# Output of a DFT surrogate for known or invented materials

Hf2Ni [I4/mcm, tetragonal], neutral missing nickel atom (v_{Ni}), Ni-rich / ML-DFT (r2SCAN) / formation energy E_f: 2.10 eV
ScZr3N5 [Pnma, orthorhombic], neutral missing nitrogen atom (v_{N}), N-rich / ML-DFT (r2SCAN) / formation energy E_f: 1.94 eV
LaPd4Al8 [I4/mmm, tetragonal], neutral missing palladium atom (v_{Pd}), Pd-rich / ML-DFT (r2SCAN) / formation energy E_f: 2.52 eV
K2B3C3 [P321, trigonal], neutral missing boron atom (v_{B}), B-rich / ML-r2SCAN+rVV10 / formation energy E_f: 3.67 eV